Crystal; Space group; Case; Functional; Remark; Result
SrHf0.25Sn0.75O3–Sr0.5Ca0.5SnO3 heterointerface, strained to NaTa0.25Sb0.75O3 (001); -; -; an ML model of a dielectric-dependent hybrid with spin–orbit coupling; this method failed a lab check; VBO (SrHf0.25Sn0.75O3 − Sr0.5Ca0.5SnO3) 0.12 eV
LiAgAl2Se4; I-4; -; ML-HSE06+D3; -; ΔHf -0.97 eV/atom
Li8Zr7N12; R3m; -; ML-r2SCAN; -; shear elastic modulus 109 GPa
cubic ZnSe(110)/cubic LaAlO3(100), coincidence cell 3; -; -; ML-r2SCAN+rVV10; this method failed a lab check; work of separation 0.89 J/m^2
Sr3ScP3; Pnma; -; ML-r2SCAN+rVV10; -; bulk modulus B0 47.0 GPa
In0.875Al0.125P–In0.5Ga0.5As0.5Sb0.5 heterointerface, strained to GaSb (001); -; -; ML-HSE06 with spin–orbit coupling; this method failed a lab check; CBO (In0.5Ga0.5As0.5Sb0.5 − In0.875Al0.125P) -0.20 eV
film of CaBi on SiO2; -; -; ML-r2SCAN; "a learned potential made the glass; this method failed a lab check"; gate electrode EWF 3.27 eV
YRh3Ge2; Imma; neutral point defect V_Ge, germanium-rich environment; ML-r2SCAN; -; ΔEf 2.71 eV
MnTiN2; P4/nmm; -; ML-PBEsol; -; shear elastic modulus 139 GPa
amorphous Y17Sb18Se65 (at.%); -; -; ML-r2SCAN+D3; a learned potential made the glass; ΔE_form -0.67 eV/atom
InSnI3; R3c; -; ML-TASK; -; estimated energy band gap 2.54 eV
Ca3GeSe2S2; Cc; -; ML-r2SCAN+rVV10; -; effective mass of a hole (m*h) 0.60 m_0
CaEr3Ir7Ge7; P4/mbm; -; ML-r2SCAN; -; ΔHf -0.81 eV/atom
amorphous TiO2–Nb2O5–Ta2O5 (59.2 mol% TiO2, 29.6 mol% Nb2O5, 11.3 mol% Ta2O5); -; -; ML-r2SCAN+rVV10; a learned potential made the glass; mass per unit volume 4.80 g/cm³
GaN(10-10)/Gd interface; -; -; ML-r2SCAN; -; interfacial energy -2.48 J/m^2
SrCoN3; C2/m; for T = 300 K; ML-r2SCAN; -; κ_lat without phonon-isotope scattering 1.77 W/(m·K)
NiAl(110) on SrSnO3(001) (orthorhombic perovskite structure); -; -; ML-r2SCAN+rVV10 with HSE06 band edges; -; barrier height ΦBn 0.08 eV
Mn; Im-3m; dilute limit of Sn doping; ML-r2SCAN; -; solution energy E_sol (elemental solute reference) 0.02 eV
film of crystalline OsAlN2 on Al2O3; -; -; ML-r2SCAN; a learned potential made the glass; ideal work of separation with unrelaxed surfaces 2.17 J/m^2
Ba2TeBr2(0001) surface; R-3m; -; ML-r2SCAN+rVV10; -; ionization energy 6.35 eV
Cs2HgCl4; I4/mmm; -; ML-HSE06; -; estimated energy band gap 2.51 eV
Na4Cr3UO14; P-1; -; ML-HSE06+D3; -; ΔHf -2.13 eV/atom
Cd3Se2S; Cc; point defect Li_Cd; ML-HSE06; further charges may be stable; ε(0/-) − Ev 0.07 eV
amorphous Si0.85La0.15O1.42N0.33; -; -; an ML model of a learned potential; -; density (d) 3.09 g/cm³
CaY2GeC; P4/mmm; -; ML-r2SCAN; -; Drude plasma energy ħΩ_p 1.13 eV
KDyS2; P63/mmc; S vacancy (V_S) diffusion, ion charge: -2, path: the easiest; ML-HSE06 on a learned potential's paths; -; diffusion barrier 1.39 eV
KCdCu3SnTe4S; P-1; neutral point defect V_Cu, copper-rich environment; ML-r2SCAN+rVV10; -; ΔEf 0.18 eV
amorphous Co67Nb25Ca8 oxide; -; -; ML-r2SCAN; a learned potential made the glass; zero-frequency dielectric constant 16.6
Cmc21 Ag5SbS4(010) on F-43m HoNiSb(110); -; -; ML-r2SCAN+rVV10 with HSE06 band edges; 4f levels left out; VBO (Ag5SbS4 − HoNiSb) -0.71 eV
SrMoP2S6O2; P-1; Sr migration by the vacancy mechanism, charge: 2, path: the easiest; ML-HSE06 on a learned potential's paths; -; diffusion barrier 1.42 eV
Sc2MgAl9; P4/mmm; -; ML-r2SCAN; -; bulk modulus B0 85 GPa
NpTa3Fe4O16; C222; -; ML-r2SCAN; -; estimated energy band gap 0.71 eV